Surrogate-model predictions

The complex formed by a substitutional strontium impurity at the silicon site and the lithium interstitial (Sr_Si–Li_i) in α-quartz silica was studied in ML-estimated HSE06, where its complex binding energy for Fermi energy at the valence band edge (energy cost of separating the pair) equals -0.31 eV.
Within surrogate HSE06, the complex formed by a substitutional copper impurity at the zirconium site and a substitutional antimony impurity at the hafnium site (Cu_Zr–Sb_Hf) in ordered Hf0.5Zr0.5O2 in Pc (an ordered alloy) is found to have a complex binding energy for Cu_Zr⁰ + Sb_Hf⁺ -> (Cu_Zr–Sb_Hf)⁺ (energy cost of separating the pair) of 0.31 eV.
Within ML-predicted HSE06, the complex formed by a substitutional nitrogen impurity at the oxygen site and the manganese interstitial (N_O–Mn_i) in zincite (zinc oxide) (remark: shallow levels aren't counted) is found to have a transition level ε(+/0) measured from the VBM of 2.31 eV.
Within estimated HSE06, the complex formed by a substitutional cadmium impurity at the hafnium site and a substitutional strontium impurity at the hafnium site (Cd_Hf–Sr_Hf) in monoclinic hafnium oxide in P21/c (remark: shallow levels aren't counted) is found to have a transition level ε(-/2-) measured from the VBM of 1.16 eV.
Within ML-HSE06, the complex formed by a substitutional carbon impurity at the yttrium site and a substitutional zinc impurity at the yttrium site (C_Y–Zn_Y) in cubic yttrium oxide (remark: shallow levels aren't counted) is found to have a transition level ε(2+/+) measured from the VBM of 0.9 eV.
Diffusion of interstitial tin in diamond-cubic silicon (1+ charge state) was studied in ML-predicted HSE06, where its migration barrier equals 1.15 eV.
Within ML-estimated HSE06, the complex formed by a boron substitutional and the beryllium interstitial (B_C–Be_i) in cubic diamond (carbon) is found to have a complex binding energy for neutral pair from neutral constituents (energy cost of separating the pair) of 4.84 eV.
Within estimated HSE06, the complex formed by a substitutional sulfur impurity at the oxygen site and a substitutional silicon impurity at the oxygen site (S_O–Si_O) in bixbyite indium oxide in Ia-3 (remark: shallow levels aren't counted) is found to have a transition level ε(8+/6+) measured down from the CBM of 2.09 eV.
Diffusion of interstitial platinum in tetragonal zirconia (1+ charge state) was studied in ML-predicted r2SCAN, where its migration barrier equals 1.75 eV.
The complex formed by a substitutional fluorine impurity at the nitrogen site and a substitutional hafnium impurity at the gallium site (F_N–Hf_Ga) in wurtzite gallium nitride in P63mc was studied in surrogate HSE06, where its complex binding energy for F_N²⁺ + Hf_Ga⁺ -> (F_N–Hf_Ga)³⁺ (energy cost of separating the pair) equals -1.07 eV.
The complex formed by a substitutional arsenic impurity at the oxygen site and a substitutional gallium impurity at the aluminum site (As_O–Ga_Al) in alpha-alumina was studied in surrogate HSE06, where its complex binding energy for Fermi energy at mid-gap (energy cost of separating the pair) equals 0.47 eV.
Within estimated HSE06, the complex formed by the chlorine interstitial and the hydrogen interstitial (Cl_i–H_i) in rutile germanium dioxide in P42/mnm is found to have a complex binding energy for Fermi energy at the conduction band edge (energy cost of separating the pair) of 1.22 eV.
The complex formed by a substitutional fluorine impurity at the antimony site and a substitutional indium impurity at the gallium site (F_Sb–In_Ga) in zinc-blende gallium antimonide was studied in surrogate HSE06 (remark: shallow levels aren't counted), where its transition level ε(2+/+) measured from the VBM equals 0.2 eV.
The complex formed by a substitutional tellurium impurity at the selenium site and the lithium interstitial (Te_Se–Li_i) in zinc-blende ZnSe in F-43m was studied in ML-HSE06, where its complex binding energy for neutral pair from neutral constituents (energy cost of separating the pair) equals 0.12 eV.
Within ML-predicted HSE06, the complex formed by a substitutional lutetium impurity at the gallium site and a substitutional sodium impurity at the gallium site (Lu_Ga–Na_Ga) in β-gallium oxide in C2/m (remark: shallow levels aren't counted) is found to have a transition level ε(+/0) measured from the VBM of 0.57 eV.
Se on O's site next to interstitial O in hexagonal La2O3 in P-3m1 was studied in surrogate HSE06 (remark: shallow levels aren't counted), where its transition level ε(6+/4+) measured down from the CBM equals 4.9 eV.